Machine-learning estimates, not calculations

{"formula": "3C-SiC", "sg": "F-43m, #216", "case": "hafnium at the silicon position neighboring sulfur at the silicon position", "xc": "ML-hybrid DFT (HSE06)", "binding energy (positive if they attract) (Hf_Si(0) + S_Si(+1) → Hf_Si–S_Si(+1)) [eV]": 0.28}
{"formula": "w-AlN", "case": "magnesium at the aluminum position neighboring iron in an interstitial position", "xc": "surrogate hybrid DFT (HSE06)", "binding energy (positive if they attract) (Mg_Al(-1) + Fe_i(+2) → Mg_Al–Fe_i(+1)) [eV]": 1.54}
{"formula": "O2 Zr1", "sg": "P21/c, #14", "case": "cobalt interstitial migration, monoclinic, q=+1", "xc": "ML-estimated hybrid DFT (HSE06)", "migration barrier [eV]": 2.82}
{"formula": "beta-Si3N4", "sg": "P63/m, #176", "case": "chromium in an interstitial position neighboring chromium in an interstitial position", "xc": "ML-estimated hybrid DFT (HSE06)", "binding energy (positive if they attract) (Fermi level at the valence band's top) [eV]": -2.06}
{"formula": "α-SnO", "sg": "P4/nmm, #129", "case": "titanium at the tin position neighboring zinc at the tin position", "xc": "ML-estimated hybrid DFT (HSE06)", "remark": "shallow levels aren't counted", "transition level below conduction band (0/-1) [eV]": 0.2}
{"formula": "ferroelectric orthorhombic HfO2", "case": "bromine at the oxygen position neighboring nickel at the hafnium position", "xc": "ML-hybrid DFT (HSE06)", "remark": "shallow levels aren't counted", "transition level above valence band (-2/-4) [eV]": 5.63}
{"formula": "beta-Ga2O3", "case": "iron at the gallium position neighboring yttrium at the gallium position", "xc": "estimated hybrid DFT (HSE06)", "binding energy (positive if they attract) (between neutral defects) [eV]": 0.06}
{"formula": "wurtzite GaN", "sg": "P63mc", "case": "interstitial C next to interstitial N", "xc": "estimated hybrid DFT (HSE06)", "binding energy (positive if they attract) (between neutral defects) [eV]": 2.25}
{"formula": "B1 N1", "sg": "F-43m, #216", "case": "calcium interstitial migration, zinc-blende, q=+2", "xc": "ML-hybrid DFT (HSE06)", "migration barrier [eV]": 1.96}
{"formula": "Ga1 In1 O4 Zn1", "sg": "P2/m, #10", "case": "tungsten at the indium position neighboring tungsten at the indium position, alloy in an ordered configuration", "xc": "surrogate hybrid DFT (HSE06)", "binding energy (positive if they attract) (W_In(+3) + W_In(+3) → W_In–W_In(+6)) [eV]": -1.84}
{"formula": "Al2O3", "sg": "R-3c", "case": "Sb migration by the interstitial mechanism, corundum, charge 0", "xc": "surrogate DFT (r2SCAN)", "migration barrier [eV]": 1.56}
{"formula": "diamond cubic Si", "sg": "Fd-3m, #227", "case": "substitutional zinc atom neighboring manganese in an interstitial position", "xc": "ML-predicted hybrid DFT (HSE06)", "remark": "shallow levels aren't counted", "transition level above valence band (+1/0) [eV]": 0.43}
{"formula": "ordered Hf0.5Zr0.5O2", "sg": "Pc, #7", "case": "carbon at the oxygen position neighboring lithium at the hafnium position, alloy in an ordered configuration", "xc": "surrogate hybrid DFT (HSE06)", "remark": "shallow levels aren't counted", "transition level above valence band (+3/+1) [eV]": 2.81}
{"formula": "cubic Y2O3", "sg": "Ia-3", "case": "Fe on Y's site next to interstitial Cu", "xc": "estimated hybrid DFT (HSE06)", "remark": "shallow levels aren't counted", "transition level above valence band (+3/+2) [eV]": 0.5}
{"formula": "SnO2", "sg": "P42/mnm", "case": "Ta migration by the interstitial mechanism, rutile, charge +2", "xc": "ML-predicted DFT (r2SCAN)", "migration barrier [eV]": 1.46}
{"formula": "hexagonal La2O3", "sg": "P-3m1, #164", "case": "chlorine at the oxygen position neighboring fluorine in an interstitial position", "xc": "estimated hybrid DFT (HSE06)", "remark": "shallow levels aren't counted", "transition level above valence band (0/-1) [eV]": 5.05}
{"formula": "zincblende InP", "case": "molybdenum at the indium position neighboring iron in an interstitial position", "xc": "ML-estimated hybrid DFT (HSE06)", "binding energy (positive if they attract) (Fermi level at the conduction band's bottom) [eV]": 0.56}
{"formula": "antiferrodistortive SrTiO3", "case": "strontium on the oxygen site neighboring tantalum at the strontium position", "xc": "surrogate hybrid DFT (HSE06)", "binding energy (positive if they attract) (Sr_O(0) + Ta_Sr(+1) + 2 e⁻ → Sr_O–Ta_Sr(-1)) [eV]": 1.09}
{"formula": "Se2 W1", "sg": "P63/mmc, #194", "case": "boron interstitial migration, bulk 2H, q=-1", "xc": "ML-DFT (r2SCAN)", "migration barrier [eV]": 1.25}
{"formula": "InGaAs2", "sg": "P-4m2", "case": "Li migration by the interstitial mechanism, ordered zinc-blende, charge +1", "xc": "surrogate DFT (r2SCAN)", "migration barrier [eV]": 0.47}
{"formula": "low quartz (SiO2)", "case": "cadmium at the silicon position neighboring gallium at the silicon position", "xc": "ML-hybrid DFT (HSE06)", "binding energy (positive if they attract) (Cd_Si(+1) + Ga_Si(0) → Cd_Si–Ga_Si(+1)) [eV]": 1.12}
{"formula": "zincblende Si0.5Ge0.5", "sg": "F-43m, #216", "case": "rhenium at the germanium position neighboring antimony at the germanium position, alloy in an ordered configuration", "xc": "ML-predicted hybrid DFT (HSE06)", "binding energy (positive if they attract) (between neutral defects) [eV]": 0.19}
{"formula": "zincblende GaAs", "sg": "F-43m, #216", "case": "antimony at the gallium position neighboring vanadium in an interstitial position", "xc": "surrogate hybrid DFT (HSE06)", "remark": "shallow levels aren't counted", "transition level above valence band (+2/+1) [eV]": 1}
{"formula": "cuprite (Cu2O)", "case": "lanthanum at the copper position neighboring silicon at the copper position", "xc": "ML-estimated hybrid DFT (HSE06)", "binding energy (positive if they attract) (Fermi level at the valence band's top) [eV]": -1.94}